Approximate values: calculated results with some random noise added.

Checked the approximate r2SCAN ΔE_seg (Si₀.₅Ge₀.₅ bulk → interface) for aluminum substituted for germanium or silicon at the interface of Si₀.₅Ge₀.₅ grown on Si(001) (1.69×10¹⁴ per cm²) (remark: the alloy is an ordered stand-in) and got about 0.02 eV.
Within the approximate r2SCAN approximation, the ΔE_seg (Al₀.₂₅Ga₀.₇₅N bulk → interface) for Cu_i at the Al₀.₂₅Ga₀.₇₅N/GaN(0001) heterointerface (0.95×10¹⁴ per cm²) takes the value about 0.01 eV.
Turning to boron substituted for germanium or silicon at the interface of Si₀.₇₅Ge₀.₂₅ grown on Si(110) (1.19×10¹⁴ per cm²) (remark: the alloy is an ordered stand-in), the approximate HSE06 ΔE_seg (Si₀.₇₅Ge₀.₂₅ bulk → interface) amounts to about 0.0 eV.
According to approximate r2SCAN, the ΔE_seg (GaN bulk → interface) for substitutional As on the N site at the In₀.₂₅Ga₀.₇₅N/GaN(0001) interface (2.85×10¹⁴ per cm²) equals about -0.49 eV.
Approximate HSE06 predicts the solute segregation energy ΔE_seg referenced to a bulk-like site in Si for magnesium substituted for germanium or silicon at the interface of Si₀.₅Ge₀.₅ grown on Si(111) (1.95×10¹⁴ per cm²) (remark: the alloy is an ordered stand-in) to be -0.54 eV.
For reference, the approximate r2SCAN solute segregation energy ΔE_seg referenced to a bulk-like site in Ge for thallium replacing germanium or silicon at the interface between the Ge layer and the Si₀.₂₅Ge₀.₇₅(001) substrate (1.59×10¹⁴ per cm²) (remark: the alloy is an ordered stand-in) is about 0.08 eV.
For a substitutional Zn impurity (Ge or Si site) at the Ge-on-Si(001) interface (0.84×10¹⁴ per cm²), we find the approximate r2SCAN solute segregation energy ΔE_seg referenced to a bulk-like site in Si to be -0.86 eV.
According to approximate r2SCAN, the ΔE_seg (In₀.₂₅Ga₀.₇₅N bulk → interface) for a substitutional Sc impurity (Ga or In site) at the In₀.₂₅Ga₀.₇₅N/GaN(0001) interface (0.95×10¹⁴ per cm²) (remark: a nearly equal site gives another shift) equals -0.1 eV.
The value we adopt for the approximate r2SCAN ΔE_seg (In₀.₅Al₀.₅As bulk → interface) of Bi in place of As or P at the interface of In0.5Al0.5As on InP(001) (0.72×10¹⁴ per cm²) is about -0.16 eV.
For the solute segregation energy ΔE_seg referenced to a bulk-like site in Ge for Mg in place of Ge or Si at the interface of Ge on Si(001) (1.69×10¹⁴ per cm²), the approximate r2SCAN value is about 0.11 eV.
For a system consisting of thallium replacing germanium or silicon at the interface of Si₀.₅Ge₀.₅ grown on (001)-oriented germanium (1.55×10¹⁴ per cm²) (remark: the alloy is an ordered stand-in), the approximate r2SCAN ΔE_seg (Si₀.₅Ge₀.₅ bulk → interface) is -0.17 eV.
In the case of lead replacing germanium or silicon at the interface between the Ge layer and the Si₀.₂₅Ge₀.₇₅(001) substrate (0.79×10¹⁴ per cm²) (remark: the alloy is an ordered stand-in), the ΔE_seg (Si₀.₂₅Ge₀.₇₅ bulk → interface) from approximate r2SCAN is about 0.01 eV.
Approximate r2SCAN | substitutional S on the P site at the In₀.₅Al₀.₅P/In₀.₅Ga₀.₅P(001) interface (0.78×10¹⁴ per cm²) | ΔE_seg (In₀.₅Ga₀.₅P bulk → interface) | -0.03 eV
Result for sulfur substituted for germanium or silicon at the interface of Si₀.₅Ge₀.₅ grown on Si(111) (0.65×10¹⁴ per cm²) (remark: the alloy is an ordered stand-in), approximate r2SCAN level, solute segregation energy ΔE_seg referenced to a bulk-like site in Si: about -0.06 eV.
In approximate r2SCAN, the ΔE_seg (Al₀.₅Ga₀.₅As bulk → interface) associated with Cu_i at the Al₀.₅Ga₀.₅As/GaAs(001) heterointerface (0.78×10¹⁴ per cm²) is about 0.06 eV.
Entry for substitutional Te on the N site at the AlN/GaN(0001) interface (2.85×10¹⁴ per cm²): approximate r2SCAN ΔE_seg (GaN bulk → interface) = 0.06 eV.
Modelling P substituting for Ge at the interface between GaAs and the Ge(001) substrate (0.78×10¹⁴ per cm²) with approximate r2SCAN, one finds that the solute segregation energy ΔE_seg referenced to a bulk-like site in Ge is -0.25 eV.
